# Learned estimates of DFT results for real and hypothetical materials

tetragonal CdSiAs2 (110) with an orthorhombic SiS2 (010) overlayer was studied in ML-r2SCAN+rVV10 with HSE06 band edges, where its valence offset (film less substrate) equals -1.77 eV.

A pair of Pb_Pa and Pa_Pb antisite defects in PaPb3 (Pm-3m) (charge: 0) was studied in ML-r²SCAN, where its energy to exchange two nearby atoms equals 2.04 eV.